{"formula": "Y2AgGe3", "sg": "#9", "xc": "ML-DFT (r2SCAN)", "Debye temperature [K]": 280}
{"formula": "Au2Co5B4", "sg": "#69", "xc": "ML-DFT (r2SCAN)", "interband ε2 (1.25 eV)": 31}